cubic Cd3KRb4F12 (Im-3m) by ML-HSE06 hybrid DFT → predicted band gap 0.0 eV
monoclinic ordered Cs1.5KRbNa1.5O8 (P2/m) by ML-HSE06 hybrid DFT → predicted band gap 1.4 eV
monoclinic Ac2Sc6O10NF (P2/m) by ML-HSE06 hybrid DFT → predicted band gap 3.7 eV
orthorhombic LiRb4P2HO8 (Cmc21) by ML-HSE06 hybrid DFT → predicted band gap 6.2 eV
YBi3Ti3O12 (C2) by ML-HSE06 hybrid DFT → predicted band gap 3.9 eV
orthorhombic Hf7MnO16 (Immm) by ML-HSE06 hybrid DFT → predicted band gap 3.0 eV
triclinic C14H20BClFeOSn (P-1) by ML-HSE06 hybrid DFT → predicted band gap 4.5 eV
monoclinic SnSr2S4 (P21/m) by ML-DD-r²SCANH with spin-orbit coupling → predicted band gap 3.6 eV
tetragonal Al2SrSe4 (P4/nnc) by ML-HSE06 hybrid DFT → predicted band gap 3.8 eV
HgIn2Te4 (I-4) by ML-G0W0 with spin-orbit coupling → predicted band gap 1.2 eV
monoclinic ordered K1.5Rb0.5AgAs (Pm) by ML-HSE06 hybrid DFT → predicted band gap 1.7 eV
orthorhombic RuNiNaOF7 (P212121) by ML-HSE06 hybrid DFT → predicted band gap 2.5 eV
monoclinic AuHgRb2Cl6 (C2) by ML-HSE06 hybrid DFT → predicted band gap 1.5 eV
hexagonal SmTeF (P63/mmc) by ML-HSE06 hybrid DFT (remark: 4f levels left out) → predicted band gap 1.4 eV
rhombohedral PtTe6O13 (R-3) by ML-HSE06 hybrid DFT → predicted band gap 3.3 eV
monoclinic CaGeP2 (C2/c) by ML-HSE06 hybrid DFT → predicted band gap 1.5 eV
orthorhombic EuNaF3 (Pnma) by ML-HSE06 hybrid DFT → predicted band gap 2.5 eV
tetragonal B2As (I41/amd) by ML-HSE06 hybrid DFT → predicted band gap 1.8 eV
tetragonal ordered AgIn0.5Al0.5Se2 (I-4) by ML-HSE06 hybrid DFT → predicted band gap 1.6 eV
monoclinic Ba3P2S8 (P21) by ML-HSE06 hybrid DFT → predicted band gap 3.0 eV
monoclinic TaBiH5 (Cc) by ML-G0W0 with spin-orbit coupling → predicted band gap 0.7 eV
triclinic SnCu2BaSe3S (P1) by ML-G0W0 with spin-orbit coupling → predicted band gap 1.4 eV
monoclinic TiTl2Se3 (C2/c) by ML-HSE06 hybrid DFT → predicted band gap 1.2 eV
orthorhombic VSnO3F (Pca21) by ML-HSE06 hybrid DFT → predicted band gap 2.4 eV
orthorhombic Bi2La4S9 (Ccce) by ML-HSE06 hybrid DFT → predicted band gap 1.9 eV
monoclinic Li12TiPb3O32 (C2/m) by ML-HSE06 hybrid DFT → predicted band gap 3.3 eV
rhombohedral Au2Y5Rb5O3 (R3m) by ML-HSE06 hybrid DFT → predicted band gap 0.0 eV
rhombohedral W2CuO6 (R32) by ML-HSE06 hybrid DFT → predicted band gap 0.0 eV
orthorhombic MgSeO4 (Pnma) by ML-HSE06 hybrid DFT → predicted band gap 5.6 eV
Th3Ag6AsP7Ru (P21) by ML-HSE06 hybrid DFT → predicted band gap 0.0 eV
monoclinic SnMn4Ge2O12 (C2/m) by ML-HSE06 hybrid DFT → predicted band gap 2.6 eV
orthorhombic Ni15CaO16 (Cmmm) by ML-HSE06 hybrid DFT → predicted band gap 4.4 eV